Estimates, from a fitted model

Columns: ML-estimated band gap [eV]; ML-estimated highest zone-center phonon frequency [cm⁻¹]; ML-estimated melting temperature [K]; ML-estimated formation enthalpy [eV/atom]
Ag₀.₅GePb₁.₃₁₂₅Sr₀.₄₃₇₅S₄: 1.90 414 1100 -0.68
H2 I1 O2 Sm1: 4.32 2333 990 -2.06
MnSc2S1.4Se2.6: 1.96 321 1700 -1.68
Al1 Cr1 Gd2 O6: 3.92 742 2500 -3.41
Y2ZrCoO6: 2.61 693 2200 -3.32
Co2 Li7 O6 [C2/c, #15]: 1.72 699 1400 -1.87
K₀.₁₅Ag₀.₈₅TaF₆: 5.26 688 590 -2.93
Cu3 Er1 I5 Se2: 1.67 218 820 -0.72